Estimated by a model fitted to DFT

h-BN, single P atom replacing N and Ga on the N sublattice on neighbouring sites by ML-estimated HSE06 (remark: shallow levels aren't counted) -> position of the 0/-1 level above the VBM 3.89 eV
wurtzite AlN [P63mc], first-neighbour pair formed by Be at a site normally held by Al and the As-on-N substitution by ML-HSE06 -> neutral binding energy 1.89 eV